Calculated results with some random noise added

Task: estimate the approximate HSE06 result for C on O's site next to Sc on Hf's site in HfZrO4 in Pc (an ordered alloy) (remark: the host may rearrange around C_O–Sc_Hf(+5); C_O–Sc_Hf(+5) may not be converged; the host may rearrange around C_O(+6); C_O(+6) may not be converged; the host may rearrange around Sc_Hf(+1)).
Answer: binding energy Eb (Fermi level at the host's own trapped hole's level, > 0 is attractive) 0.51 eV

Q: What does approximate HSE06 give for the chlorine-nitrogen pair (Cl_O–N_O) in OZn?
A: The binding energy Eb (Cl_O^{•} + N_O′ ⇌ (Cl_O-N_O)^{×}, > 0 is attractive) is 0.22 eV.

Q: What does approximate HSE06 give for the lanthanum-tantalum pair (La_Hf–Ta_Hf) in monoclinic HfO2 in P2_1/c, no. 14?
A: The binding energy Eb (La_Hf′ + Ta_Hf^{•} ⇌ (La_Hf-Ta_Hf)^{×}, > 0 is attractive) is 0.18 eV.

Q: What does approximate HSE06 give for the sulfur-sodium pair (S_O–Na_i) in alpha-quartz O2Si in P3_221, no. 154 (remark: S_O–Na_i(+3) may not be converged; the host may rearrange around S_O–Na_i(+3); S_O(+2) may not be converged; the host may rearrange around S_O(+2))?
A: The binding energy Eb (S_O^{••} + Na_i^{•} ⇌ (S_O-Na_i)^{•••}, > 0 is attractive) is -1.52 eV.